# Machine-learning estimates for real and hypothetical materials (not calculations)

compound & space group & theory & bulk modulus B [GPa] \\
\hline
Sc$_5$As$_4$Te & R$\bar{3}$m & ML-r2SCAN meta-GGA & 87 \\